1. SrCo$_{3}$V$_{2}$O$_{8}$(OH)$_{2}$ (R$\bar{3}$m): ML-r²SCAN+U shifted to the HSE06 gap ordinary index n$_{o}$ at 589 nm (E ⊥ c) 2.07
2. CsCdSbCl$_{6}$ (P312): ML-r²SCAN+rVV10 shifted to the HSE06 gap ordinary index n$_{o}$ at 589 nm (E ⊥ c) 1.90
3. (CH$_{4}$)$_{2}$VO(P$_{2}$O$_{7}$) (P4bm): ML-r²SCAN+U+rVV10 shifted to the HSE06 gap ordinary index n$_{o}$ at 589 nm (E ⊥ c) 1.63
4. Li2GdCrF8 (I-4): ML-r²SCAN shifted to the HSE06 gap ordinary index n$_{o}$ at 589 nm (E ⊥ c) 1.50